compound	symmetry	case	theory	remark	result
Ge3NbO9Rb	P-6c2	-	ML-DFT (r2SCAN)	-	high-frequency dielectric constant 3.13
ErY2O4Cl	P4/mmm	O on Cl's site, in the growth that favours it most	ML-r2SCAN with HSE06 band edges	further charges may be stable	formation energy for E_F in the middle of the band gap 0.97 eV
ZrOS(110)/Zr3GeO8(001)	-	-	ML-r2SCAN+rVV10	this method failed a lab check	work of separation W_sep 1.53 J m⁻²
La2O4Sn(10-2) surface	P21	-	ML-r2SCAN+rVV10	-	surface energy per unit area 0.70 J m⁻²